Calculated results with some random noise added

When the Sc_Hf-W_Hf complex in monoclinic HfO2 in P21/c is calculated with approximate HSE06, the transition level below conduction band (0/-1) is 1.91 eV.